Estimates for ideal, clean interfaces

[ML-r²SCAN+rVV10] R-3m Y2C(0001) on I4/m Hf5Te4(110): separation work = 1.6 J/m2
[ML-r²SCAN+rVV10] B₁₃C₂(0001) (R3̄m)/GaS(0001) (P6₃/mmc) junction (remark: this method failed a lab check: work of separation): separation work = 1.1 J/m2
[ML-r²SCAN+rVV10] Amm2 BaTiO3(010) on Fm-3m K2Te(111): separation work = 0.3 J/m2
[ML-r²SCAN+rVV10] PaAs₂(001) (P4/nmm)/Zr₂InN(0001) (P6₃/mmc) junction: separation work = 3.2 J/m2
[ML-r²SCAN+rVV10] Ba₂ZnSb₂(110) (Ibam)/YSF(0001) (P6₃/mmc) junction: separation work = 0.8 J/m2
[ML-r²SCAN+rVV10] Sb(0001)/Ga₂O₃(112̄0) (corundum type) interface (remark: this method failed a lab check: a work of adhesion's change between two substrates): ideal work of separation (W_sep) = 0.4 J/m2
[ML-r²SCAN+rVV10] YGe(111) (Cmcm)/NdS(100) (Fm3̄m) junction: separation work = 1.1 J/m2
[ML-r²SCAN+rVV10] R-3c LaAlO3(11-20) on Pmc21 AlGaN2(100) [wurtzite (11-20)]: separation work = 2.2 J/m2
[ML-r²SCAN+rVV10] Sb₂Te₃(0001) (R3̄m)/K₂SO₄(001) (Pnma) junction: separation work = 0.2 J/m2
[ML-r²SCAN+rVV10] Mg₃Sb₂(0001) (P3̄m1)/PbI₂(0001) (P6₃mc) junction: separation work = 0.3 J/m2
[ML-r²SCAN+rVV10] TiAl(101) on SnO2(110) (rutile structure) (remark: this method failed a lab check: a work of adhesion's change between two substrates): ideal work of separation (W_sep) = 2.9 J/m2
[ML-r²SCAN+rVV10] CaAg(010) (Cmcm)/Pd₁₃Te₃(111) (Fd3̄m) junction: separation work = 2.9 J/m2